ML estimates for materials that may not exist

Crystal; Symmetry; Functional; Refractive index at 589 nm
Hf9Si9As2F40; Pnna, orthorhombic; ML-r2SCAN+U shifted to the HSE06 gap; 2.00
Na2V2PoCl10; P31m, trigonal; ML-r2SCAN+U+rVV10 shifted to the HSE06 gap; 1.96
zinc bromide; Pbcm, orthorhombic; ML-r2SCAN+rVV10 shifted to the HSE06 gap; 1.91
GdLaBr6; C2; ML-r2SCAN+rVV10 shifted to the HSE06 gap; 1.85